Estimates from a network trained on simulations (not calculations).

We ran ML-DFT (r2SCAN) on the (101) facet of C10H12N2O4Zn [P2/c] and found that its ionization potential (IP) is 6.01 eV.
When cubic SrTe(100)/cubic SrTiO3(100) is calculated with ML-r²SCAN+rVV10 with HSE06 band edges, the VBM of SrTe relative to SrTiO3 is 2.78 eV.
We ran ML-r²SCAN+rVV10 on RbTl2F3 [Pmc2_1] (remark: without LO-TO splitting) and found that its highest-frequency Γ mode without LO–TO splitting is 308 cm⁻¹.
We ran ML-DFT (r2SCAN) on Mg2Mn7Ni17Sn6 [R3m] and found that its estimated bandgap energy is 0.00 eV.
When the (001) surface of SnNb2Au [Cmmm] is calculated with ML-RPBE, the E_ads(S) from RPBE is -1.39 eV.
When a neutral Ti vacancy in Ti3NbGe2 [Pmm2] (Ti-rich) is calculated with ML-DFT (r2SCAN), the ΔEf is 2.03 eV.
When CuScTe2 [P3221] is calculated with ML-r²SCAN+rVV10, the me* is 0.67 m_0.
We ran ML-r²SCAN+rVV10 with HSE06 band edges on the As_Se defect in Cd4Te3Se [P-43m] (in the growth that favours it most) (remark: further charges may be stable) and found that its midgap formation energy is 0.57 eV.